Values estimated by a neural network for known or invented materials (not simulated directly):

With ML-r2SCAN, we obtain for Se2Au6GaSi2 (space group R-3m) an intensity reflection coefficient at 450 nm of 47.6 %.

With ML-r2SCAN, we obtain for CuNaS2 (space group R-3m) an intensity reflection coefficient at 450 nm of 26.8 %.

Calculations on NiPdHf (space group P-6m2) with ML-r2SCAN yield an intensity reflection coefficient at 450 nm of 50.9 %.

With ML-r2SCAN, we obtain for Sn3RuSc3 (space group C2/m) an intensity reflection coefficient at 450 nm of 45.8 %.

Calculations on Cu3YGe2 (space group C2/m) with ML-r2SCAN yield an intensity reflection coefficient at 450 nm of 47.8 %.

Calculations on Sr4Ge5Si2 (space group P2/m) with ML-r2SCAN yield an intensity reflection coefficient at 450 nm of 45.6 %.

With ML-r2SCAN, we obtain for In5Ir6Zr (space group Cmmm) an intensity reflection coefficient at 450 nm of 47.0 %.

Calculations on Al3Ti12Y4Si2C6S3 (space group R3) with ML-r2SCAN yield an intensity reflection coefficient at 450 nm of 43.2 %.

With ML-r2SCAN, we obtain for ordered SrRuSn0.5Si0.5 (space group P4mm) an intensity reflection coefficient at 450 nm of 38.1 %.

With ML-r2SCAN, we obtain for Sr2Zr2Sc4Sb9Ir12Pd (space group P-4m2) an intensity reflection coefficient at 450 nm of 45.9 %.

With ML-r2SCAN, we obtain for TaNbMo2 (space group Cm) an intensity reflection coefficient at 450 nm of 56.5 %.

Calculations on Ca3Au4In2Ga2 (space group P-3m1) with ML-r2SCAN yield an intensity reflection coefficient at 450 nm of 57.7 %.

With ML-r2SCAN, we obtain for AuNb4GeC2 (space group P-6m2) an intensity reflection coefficient at 450 nm of 49.1 %.

Calculations on Zr5Ru (space group P-62m) with ML-r2SCAN yield an intensity reflection coefficient at 450 nm of 56.8 %.

Calculations on In2SnBiTe4 (space group P2/m) with ML-r2SCAN+rVV10 yield an intensity reflection coefficient at 450 nm of 68.6 %.

Calculations on Mn2CuSb4 (space group Fd-3m) with ML-r2SCAN yield an intensity reflection coefficient at 450 nm of 51.4 %.

Calculations on CuPt12Co3 (space group P4/mmm) with ML-r2SCAN yield an intensity reflection coefficient at 450 nm of 66.8 %.

With ML-r2SCAN, we obtain for Ga3In12Nb (space group P4/mmm) an intensity reflection coefficient at 450 nm of 78.9 %.

With ML-r2SCAN+rVV10, we obtain for Sr6Ge2ON (space group Fm-3m) an intensity reflection coefficient at 450 nm of 32.4 %.

With ML-r2SCAN, we obtain for AlCoFeAs (space group F-43m) an intensity reflection coefficient at 450 nm of 46.5 %.

Calculations on Sn4AlPd5 (space group P4/mmm) with ML-r2SCAN yield an intensity reflection coefficient at 450 nm of 57.5 %.

With ML-r2SCAN, we obtain for PtRh3Sc4 (space group R-3m) an intensity reflection coefficient at 450 nm of 27.0 %.

Calculations on palladium monogermanide (space group P63/mmc) with ML-r2SCAN yield an intensity reflection coefficient at 450 nm of 60.1 %.

Calculations on Zn2Al2ScCa (space group P-3m1) with ML-r2SCAN yield an intensity reflection coefficient at 450 nm of 49.3 %.